Surrogate-model predictions

[ML-estimated r2SCAN] TiO2 [I41/amd], vacancy-mediated Lu_Ti (V_Ti partner) in charge state -5, anatase: rate-limiting migration barrier = 2.32 eV
[ML-estimated HSE06] ZrO2 [P42/nmc], interstitial Cr atom in charge state +1, tetragonal: migration barrier = 2.13 eV
[surrogate r2SCAN] GeO2, Nb_Ge–V_Ge complex in the -3 charge state, rutile: long-range migration barrier = 3.31 eV
[ML-estimated r2SCAN meta-GGA] 3C-SiC, interstitial vanadium diffusion, q = 0: migration barrier = 2.42 eV
[ML-predicted r2SCAN] bixbyite In2O3, diffusing I interstitials carrying total charge +3: migration barrier = 1.48 eV
[ML-predicted r2SCAN] ZnTe [F-43m], S(i) with charge 0, zinc-blende: long-range migration barrier = 0.6 eV
[ML-r2SCAN] GaSb [F-43m], Ca on Ga moving with a neighbouring V_Ga in the -4 charge state, zinc-blende: kinetic barrier to long-range diffusion = 2.11 eV
[estimated r2SCAN] Sc2O3 [Ia-3], Mn on interstitial sites with charge 0, bixbyite: long-range migration barrier = 0.83 eV
[estimated HSE06] HfSiO4, O-site S with an adjacent O vacancy with charge -2, zircon-type: energy barrier for diffusion (excluding formation) = 4.49 eV
[ML-HSE06] YF3, Te on interstitial sites with charge 0, orthorhombic: migration barrier = 0.68 eV
[estimated r2SCAN] ZnSe [F-43m], -1 state of the F_Se–V_Se complex, zinc-blende: activation energy for migration = 2.35 eV
[ML-predicted HSE06] In0.5Ga0.5As, with In and Ga in alternate (001) planes (the real alloy is mostly random), Fe atom at an interstitial site, q = +3: migration barrier = 0.83 eV
[ML-estimated r2SCAN] Cu2O [Pn-3m], +4 state of mobile interstitial Ti, cuprite: energy barrier for diffusion (excluding formation) = 0.87 eV
[ML-estimated r2SCAN] BeO [P63mc], mobile interstitial Ta in the +2 charge state, wurtzite: rate-limiting migration barrier = 1.98 eV
[estimated HSE06] GaP [F-43m], vacancy-mediated tantalum diffusion, zinc-blende, on Ga's site, paired with a vacancy of Ga, charge -2: migration barrier = 2.19 eV
[ML-r2SCAN] CoSi2, W_Si–V_Si pair, fluorite-type: rate-limiting migration barrier = 2.32 eV